ML estimates for materials that may not exist (not first-principles results):

1. interface between ScCo and Si(111), with As segregated at the interface: ML-r²SCAN with HSE06 band edges (remark: this method failed a lab check) Schottky barrier Φn 0.2 eV